# Properties predicted by machine learning for materials that may not exist

Calculations on Al<sub>2</sub>GeO<sub>5</sub> (#12) with ML-r2SCAN meta-GGA yield a static dielectric constant of 8.5.
Calculations on an Al-for-Si substitution (Al<sub>Si</sub>) in HgCu<sub>2</sub>SiSe<sub>3</sub>S (#8) with ML-r2SCAN with HSE06 band edges (remark: further charges may be stable) yield a charge-state transition level (0/−1) referenced to the VBM of 0.03 eV.
With ML-r2SCAN meta-GGA, we obtain for the ordered In<sub>0.4</sub>Al<sub>0.6</sub>N (0 1 0) surface (#33) an E<sub>vac</sub> − E<sub>VBM</sub> of 5.38 eV.
Calculations on Se diffusing interstitially in Bi<sub>4</sub>Ag<sub>2</sub>Sr<sub>6</sub>Se<sub>7</sub> (#14) (path: the easiest) with ML-r2SCAN on a learned potential's paths yield a migration barrier of 0.57 eV.
Calculations on Sr2VN3 (Cmcm) with ML-evGW0 yield an estimated energy band gap of 2.21 eV.
Calculations on a Si-for-Ga substitution (Si<sub>Ga</sub>) in ordered Ga<sub>0.5</sub>Al<sub>0.5</sub>P (#160) with ML-HSE06 hybrid DFT (remark: further charges may be stable) yield a charge-state transition level (+1/0) referenced to the VBM of 2.23 eV.
With ML-HSE06 hybrid DFT, we obtain for non-crystalline Ge<sub>9</sub>Sb<sub>27</sub>Se<sub>54</sub>S<sub>10</sub> (remark: a learned potential made the glass) an estimated band gap excluding tail states of 2.10 eV.
Calculations on Sr(001) on a ScPO<sub>4</sub>(100) (zircon type) substrate with ML-r2SCAN+rVV10 (remark: this method failed a lab check) yield an ideal work of separation of 0.85 J/m2.